Properties predicted by machine learning for known or invented materials (not first-principles results).

ML-HSE06 predicts that CoRhF6 (C2) has a predicted energy gap of 0.8 eV.
an ML model of the study of adsorption in HSE06+D4 (starting from r2SCAN's structures) predicts that the (102̄) surface of ordered Cs₀.₅K₀.₅FeSiO₄ (P2₁, monoclinic) has an E_ads(O) from HSE06+D4 of 3.0 eV.
ML-r2SCAN+rVV10, without spin-orbit coupling, over all directions gives Ca₄GePtO₈ (P2₁/c, monoclinic) an electron effective mass of 1.9 m_e.
ML-HSE06 + SOC gives the In₀.₇₅Ga₀.₂₅As₀.₈₁₂₅Sb₀.₁₈₇₅–AlSb₀.₃₇₅As₀.₆₂₅ heterointerface (substrate: InAs(001)) (remark: this method failed a lab check) a VBM of In₀.₇₅Ga₀.₂₅As₀.₈₁₂₅Sb₀.₁₈₇₅ relative to AlAs₀.₆₂₅Sb₀.₃₇₅ of 0.2 eV.
an ML model of a dielectric-dependent hybrid + SOC gives β-Al1.5In0.5O3/β-AlGaO3 on β-Al0.5Ga1.5O3(010) (remark: this method failed a lab check) a CBM of β-AlGaO₃ relative to β-Al₁.₅In₀.₅O₃ of 0.4 eV.
ML-DD-RSH-CAM predicts that a Se monovacancy (VSe) in ordered Cd₀.₅Zn₀.₅Se (P4̄m2, tetragonal) (remark: further charges may be stable) has a (-1/0) level relative to the valence band maximum of 2.6 eV.
ML-r2SCAN gives MgSi8Sn2 (Immm) a predicted energy gap of 0.0 eV.
ML-HSE06 predicts that VO(PO₄) (P6̄, hexagonal) has a predicted energy gap of 3.1 eV.
ML-HSE06 predicts that the (110) surface of Al2Se3 (Cmc21) (from the bulk band edges) has an ionization potential (IP) of 6.6 eV.
ML-r2SCAN predicts that the (10-14) surface of Ca4Hg2Sb3P (R32) has a r2SCAN-calculated fluorine adsorption energy ΔE_F of -1.7 eV.
ML-r2SCAN+rVV10 with HSE06 band edges predicts that Ga(010)/X2 oxyorthosilicate-type Y₂SiO₅(1̄11) has an n-type Schottky barrier of 2.8 eV.
ML-r2SCAN gives Ba₂Ca₃Ta₃Mo₂As₁₀ (R3̄m, rhombohedral) a predicted energy gap of 0.0 eV.
ML-r2SCAN predicts that Sr₂PtAl₃ (R3̄m, rhombohedral) has an intraband plasma frequency of 4.9 eV.
ML-r2SCAN+rVV10 with HSE06 band edges predicts that the VN(100)/1L-WSSe (S side down) junction (remark: this method failed a lab check) has an n-type Schottky barrier of 0.2 eV.
ML-r2SCAN+rVV10 predicts that the (0001) surface of Li₄Si₅O₁₂ (P3̄, trigonal) has an E_surf of 0.5 J/m2.
ML-r2SCAN predicts that the (110) surface of Lu₄CO (Imma, orthorhombic) has a work function Φ of 3.1 eV.
ML-r2SCAN gives the (101̄7) surface of Ta₂V₂N₃ (R3̄m, rhombohedral) a work function Φ of 3.5 eV.
ML-r2SCAN predicts that the (001) surface of TiSn₂O₄ (P4₂/mbc, tetragonal) has an ionization potential (IP) of 4.9 eV.
ML-r2SCAN gives Ba₂FeLuAsO₃ (P4/nmm, tetragonal) a shear modulus μ of 45 GPa.
ML-r2SCAN predicts that CoPt₂V₃Te₃ (Pca2₁, orthorhombic) has a shear modulus μ of 47 GPa.
ML-r2SCAN gives the (11̄1) surface of C₁₅H₁₀N₂S (P1̄, triclinic) (from the bulk band edges) an ionization potential (IP) of 5.4 eV.
ML-r2SCAN+U gives Nb₉WO₂₅ (C2, monoclinic) an intraband plasma frequency of 0.9 eV.
an ML model of a calculation of effective masses (r2SCAN on HSE06's structure, without spin-orbit coupling) gives ordered Hf₀.₇₅Ti₀.₂₅O₂ (I4̄2m, tetragonal) an average effective mass of holes of 2.3 m_e.
ML-r2SCAN predicts that C₁₁H₁₂N₄O₈Zn₂ (I4₁/a, tetragonal) has a mh of 13 m_e.
ML-HSE06 predicts that GeSb₄SiO₇(AlO₃)₂ (P1, triclinic) has a high-frequency dielectric constant of 3.3.
ML-HSE06 predicts that C₅H₁₁BrO₂S (C2/c, monoclinic) has a predicted energy gap of 5.9 eV.
ML-HSE06 gives Fe₂MoO₄ (C2, monoclinic) a high-frequency dielectric constant of 6.5.
ML-r2SCAN with HSE06 band edges gives a Se monovacancy (VSe) in Ag₃AsSe₄ (Pmn2₁, orthorhombic) (defect formation energy minimized over growth conditions) (remark: further charges may be stable) a midgap formation energy of 0.7 eV.
ML-HSEsol gives InNb6Te8 (Pca21) a predicted energy gap of 0.0 eV.
ML-r2SCAN gives HfRu₅Al₄ (P4/mmm, tetragonal) a bulk modulus B of 218 GPa.
ML-HSE06 predicts that Al on the Mg site (AlMg) in ordered Mg₀.₂₅Cd₀.₅Zn₀.₂₅Se (I4̄, tetragonal) (remark: further charges may be stable) has a (0/+1) level relative to the valence band maximum of 2.2 eV.
ML-r2SCAN predicts that a-Mg–La–O–N (29 at.% Mg, 20.2 at.% La, 34.1 at.% O and 16.8 at.% N) (remark: a learned potential made the glass) has a predicted bandgap with tail states of 2.2 eV.